| Formula | Space group | Theory | Predicted band-gap energy [eV] |
|---|---|---|---|
| MgNiB(PO4)2F2 | P-1 | ML-DFT-HSE06 | 1.4 |
| Tl2Ag5F12 | Cmc21 | ML-DFT-HSE06 | 0.8 |
| BeCdSe2 | P4_12_12 | ML-DFT-HSE06 | 2.8 |
| HfNa3F7 | Cm | ML-DFT-HSE06 | 8.5 |
| NiI2 | R-3m | ML-GW (G₀W₀@r2SCAN) | 2.2 |
| ZnCaF6 | R3 | ML-DFT-HSE06 | 2.5 |
| H12C20NO3 | Pc | ML-DFT-HSE06 | 1.4 |
| SnN7 | P2_1/c | ML-DFT-HSE06 | 3.1 |
| ZnPd2SiTe4 | I-42m | ML-HSEsol | 0.0 |
| ReRbO4 | I4_1/a | ML-DFT-HSE06 | 5.9 |
| Zr6Mo6Pt6SeO47 | Cm | ML-DFT-HSE06 | 2.3 |
| ThSr3Se7 | Imm2 | ML-DFT-HSE06 | 1.7 |
| Sn3SrTe4 | R3m | ML-HSEsol | 0.6 |
| MgCeRbH6 | F-43m | ML-DFT-HSE06 | 3.3 |
| MoZrGaO6 | P4_2nm | ML-DFT-HSE06 | 2.3 |
| B4COF6 | R3m | ML-DFT-HSE06 | 7.1 |
| Ge3As2 | P6_3/mmc | ML-GW (G₀W₀@HSE06) | 0.6 |
| Mn2Sn2Te2Se2S | P-3m1 | ML-HSE06+D3 | 0.0 |
| MnK7Rb16P8Cl48 | Cm | ML-HSEsol | 2.0 |
| LiSeO3 | R3c | ML-DFT-HSE06 | 5.0 |
| Ru3Ta2As2 | R3m | ML-DFT-HSE06 | 0.9 |
| Al2Ge5O13 | P-1 | ML-DFT-HSE06 | 4.6 |
| Ag5ScSe4 | Immm | ML-DFT-HSE06 | 0.6 |
| BiGa24Al7N32 | P1 | ML-DFT-HSE06 | 1.9 |
| Bi2GaSnAsO9 | Cm | ML-DFT-HSE06 | 3.2 |
| Ta2La3LiO8F4 | I4_1/a | ML-DFT-HSE06 | 6.2 |
| BeLi2Se2 | I-42d | ML-DFT-HSE06 | 3.9 |
| Y4Th3Te12 | Cm | ML-DD-r2SCANH with spin-orbit coupling | 1.4 |
| Sr2Ta2S7 | C2/m | ML-DFT-HSE06 | 3.0 |
| AlMgGaLiN3 | C2/m | ML-DFT-HSE06 | 3.8 |
| TiSrGe3O9 | P-6c2 | ML-DFT-HSE06 | 5.0 |
| Sn2Ca2O5Cl2 | P-1 | ML-DFT-HSE06 | 4.2 |